Neural-network predictions for real and hypothetical materials (not first-principles results).

Calculations on antimonene monolayer contacted by tantalum (100) with ML-r2SCAN+rVV10 yield a rigid work of separation of 4.82 J/m².
With ML-r2SCAN+rVV10, we obtain for zirconium diselenide monolayer contacted by titanium nitride (100) a rigid work of separation of 1.00 J/m².
Calculations on molybdenum ditelluride monolayer contacted by Pt3Sn (111) with ML-r2SCAN+rVV10 yield a rigid work of separation of 1.14 J/m².
With ML-r2SCAN+rVV10, we obtain for h-BN monolayer contacted by dicalcium nitride a rigid work of separation of 0.42 J/m².
With ML-r2SCAN+rVV10, we obtain for monolayer BiOI on Os(0001) a rigid work of separation of 0.67 J/m².
Calculations on tin selenide monolayer contacted by osmium (0001) with ML-r2SCAN+rVV10 yield a rigid work of separation of 2.51 J/m².
Calculations on bismuth oxychloride monolayer contacted by tin (100) with ML-r2SCAN+rVV10 yield a rigid work of separation of 0.27 J/m².
Calculations on monolayer MoSe2 on Pd(100) with ML-r2SCAN+rVV10 yield a rigid work of separation of 1.46 J/m².